Machine-learning estimates, not calculations

compound & theory & remark & reversible work per unit area to separate the interface into two free surfaces [J/m2] \\
\hline
Sr(111) on Y-ended YB2(11−21) (aluminium diboride structure) & ML-r²SCAN+rVV10 & this method has passed no lab check, and failed one on pairs that react & 1.1 \\